Approximate values: calculated results with some random noise added.

Checked the approximate r²SCAN upper bound on the migration barrier (in all three dimensions) for vacancy-mediated Ti diffusion on the Zr sublattice in ZrO2 (zirconia) (P2_1/c, monoclinic, charge state -4) and got about 3.90 eV.
Evaluating the upper bound on the migration barrier (in all three dimensions) for N migration by the interstitial mechanism in YOF (R-3m, rhombohedral, charge -3) (remark: In r2SCAN a form with the displaced host atom further from the guest, or the host further rearranged, lies up to 0.5 eV below the lowest compact form; In r2SCAN the search met a form with two or more host atoms on other elements' sites, 1.3 eV under the path's top) with approximate r²SCAN gives 2.71 eV.
Entry for vacancy-mediated Ga diffusion on the Al sublattice in Al2O3 (alumina) (C2/m, θ-phase, charge state -3): approximate r²SCAN upper bound on the migration barrier (within the (1 0 0) plane) = 3.0 eV.
In the approximate r²SCAN description of Fe hopping between interstitial positions in SiC (silicon carbide) (P6_3mc, 4H, charge state +2) (remark: At the highest saddle the closed shell isn't the lowest electronic state; If the spin changes on the way, to 4 unpaired electrons, the barrier in r2SCAN could be as low as 2.48 eV; If the spin changes on the way, to 4 unpaired electrons, the barrier in HSE06 could be as low as 2.27 eV; If the spin changes on the way, to 2 unpaired electrons, the barrier in r2SCAN in the smaller cell could be as low as 2.63 eV), the upper bound on the migration barrier (in all three dimensions) is 3.74 eV.
The approximate r²SCAN data give the upper bound on the migration barrier (in all three dimensions) for vacancy-mediated Al diffusion on the Zr sublattice in ZrO2 (zirconia) (P4_2/nmc, tetragonal, charge state -5) (remark: The guest and the vacancy have formal charges of one sign, so they may repel, and be kept together only by the definition; With this defect the whole of the smaller supercell can distort from the tetragonal structure, and fall in r2SCAN by 0.8 eV; The lowest form's or the saddle's largest moves, in the smaller cell and then in HSE06, add up to over 0.8 Å, so HSE06's value is less sure) as about 2.62 eV.
Turning to W migration by the interstitial mechanism in HfO2 (Pca21, polar orthorhombic, charge +2), the approximate r²SCAN upper bound on the migration barrier (in all three dimensions) amounts to about 3.86 eV.
For Sn hopping between interstitial positions in Ga2O3 (gallium oxide) (C2/m, β-phase, charge state +2), the approximate r²SCAN upper bound on the migration barrier (within the (0 0 1) plane) is about 2.1 eV.
For Si migration by the vacancy mechanism in AlN (P63mc, wurtzite, on Al's site, paired with a vacancy of Al, charge -2), the upper bound on the migration barrier (in all three dimensions) expected from approximate r²SCAN is about 4.11 eV.
For Au hopping between interstitial positions in ZrSiO4 (zirconium silicate) (I4_1/amd, zircon-type, charge state +1), the upper bound on the migration barrier (in all three dimensions) at the approximate r²SCAN level of theory is about 2.5 eV.
Result for vacancy-mediated Hf diffusion on the Zr sublattice in ZrO2 (zirconia) (P2_1/c, monoclinic, charge state -4), approximate r²SCAN level, upper bound on the migration barrier (within the (1 0 0) plane): about 2.6 eV.
Modelling Mg migration by the vacancy mechanism in TaN (P-6m2, WC-type, on Ta's site, paired with a vacancy of Ta) with approximate r²SCAN, one finds that the upper bound on the migration barrier (in all three dimensions) is 4.27 eV.
We consider Ti hopping between interstitial positions in ZrO2 (zirconia) (P2_1/c, monoclinic, charge state +4), for which the approximate r²SCAN upper bound on the migration barrier (in all three dimensions) is 2.74 eV.
Approximate r²SCAN puts the upper bound on the migration barrier (within the (0 0 1) plane) for S migration by the interstitial mechanism in Ga2O3 (C2/m, β-phase, charge +2) at 2.04 eV.
Note that the approximate r²SCAN upper bound on the migration barrier (in all three dimensions) for Mo hopping between interstitial positions in Al2O3 (alumina) (R-3c, corundum, charge state +2, unpaired electrons: 2) (remark: 1 of the search's elastic bands or relaxations gave no result, which could hide a lower path) is about 4.1 eV.
Entry for vacancy-mediated Zr diffusion on the Ga sublattice in Ga2O3 (gallium oxide) (C2/m, β-phase, charge state -2) (remark: r2SCAN's barrier changed by -0.36 eV from the smaller supercell to the larger, so it may not be converged in the cell's size): approximate r²SCAN upper bound on the migration barrier (in all three dimensions) = about 3.7 eV.
Modelling Co migration by the interstitial mechanism in Al2O3 (R-3c, corundum, charge +1, unpaired electrons: 2) with approximate r²SCAN, one finds that the upper bound on the migration barrier (in all three dimensions) is about 3.21 eV.
With exchange and correlation described by approximate r²SCAN, the upper bound on the migration barrier (in all three dimensions) for vacancy-mediated Se diffusion on the Si sublattice in SiC (silicon carbide) (P6_3mc, 4H, charge state -2) is 5.91 eV.
Within the approximate r²SCAN approximation, the upper bound on the migration barrier (in all three dimensions) for Cr migration by the interstitial mechanism in TiO2 (P42/mnm, rutile, charge +3, unpaired electrons: 3) (remark: By the program's test, r2SCAN's top is a crossing of two electronic states, and not a smooth saddle) takes the value 1.2 eV.
